Learned estimates of DFT results for possibly hypothetical materials (not simulated directly):

ZnAl₂SnO₆ (space group R3) by ML-r2SCAN+rVV10 → electron effective mass 0.34 m0
SrNi₂SnSe₂S₃ (space group P1) by ML-r²SCAN → electron effective mass 1.37 m0
NaCo(CO3)2 (space group R-3) by ML-r2SCAN+U → electron effective mass 6.9 m0
AlMo₄Te₄Se₄ (space group F-43m) by ML-r²SCAN → electron effective mass 10.8 m0
Sn₇Os₁₀O₁₈Br₈ (space group P-1) by ML-r2SCAN+U+rVV10 → electron effective mass 4.3 m0
Au₂PbPaSe₄ (space group P2/m) by ML-r2SCAN+rVV10 → electron effective mass 1.86 m0
NaSr₆Al₆SbO₁₈ (space group R-3), carriers: electrons by ML-HSE06 with spin-orbit coupling where it matters → electron effective mass 0.47 m0
Tutton salt Rb₂Ni(SeO₄)₂·6H₂O by ML-r2SCAN+U → electron effective mass 0.61 m0